Crystal & Space group & System & Theory & Remark & Result \\
\hline
monoclinic VTaO5 & P2_1/c, #14 & interstitial H atom (H(i)), in the growth that favours it most & ML-r2SCAN with HSE06 band edges & further charges may be stable & formation energy with Fermi level in mid gap -0.78 eV \\
amorphous silicon calcium phosphorus oxide (Ca/(Si+Ca+P) = 0.27, P/(Si+Ca+P) = 0.07) & - & - & ML-r2SCAN+rVV10 & a learned potential made the glass & Young's modulus 64 GPa \\
NaF(100) with a NbAs(001) overlayer, fit 2 & - & - & ML-r2SCAN+rVV10 & this method failed a lab check & work of separation 0.57 J/m² \\
NaPrTe2 & Fd-3m & Mg on Pr's site, in the growth that favours it most & ML-r2SCAN+rVV10 with HSE06 band edges & further charges may be stable & formation energy with Fermi level in mid gap 0.46 eV \\
monoclinic In2HgCu2S5 & Cm, #8 & La-for-Hg substitution (La(Hg)) & ML-HSE06 & further charges may be stable & transition level above valence band (+1/0) 0.71 eV \\
Mg5Po3Se2 & I-4m2 & - & ML-r2SCAN & - & electronic permittivity by r2SCAN 5.47 \\
MgBr2(0001) grown on MoO3(100), fit 2 & - & - & ML-r2SCAN+rVV10 with HSE06 band edges & - & valence offset (film less substrate) 1.68 eV \\
MoSe2 monolayer/ZrC(100) & - & - & ML-r2SCAN+rVV10 with HSE06 band edges & this method failed a lab check & electron barrier 0.34 eV \\
monoclinic Sb2SiSe7 & P2_1, #4 & - & ML-r2SCAN+rVV10 & - & formation energy -0.27 eV per atom \\
solid solution of beryllium in copper at a temperature of 500 K & - & - & ML-r2SCAN & - & free energy of segregation to grain boundaries -0.41 eV \\
Sr2Ta2O7(010) grown on GaP(100) & - & - & ML-r2SCAN+rVV10 with HSE06 band edges & - & valence offset (film less substrate) -3.54 eV \\
TiN(001)/β-gallia-structured Al2O3(100) interface & - & - & ML-r2SCAN+rVV10 with HSE06 band edges & - & electron barrier 1.46 eV \\
monoclinic Ga14ZnMg37Sb28 & C2/m, #12 & - & ML-r2SCAN & - & plasma frequency 1.28 eV \\
amorphous Al54As41Ta5 oxide & - & - & ML-r2SCAN & a learned potential made the glass & formation energy -2.63 eV/atom \\
bilayer of NiNBr & - & - & ML-r2SCAN+rVV10 & this method failed a lab check & work of separation 0.249 J/m² \\
hexagonal GeHg3 & P6_3/mmc, #194 & (20-21) face & ML-r2SCAN & - & surface energy 0.25 J/m² \\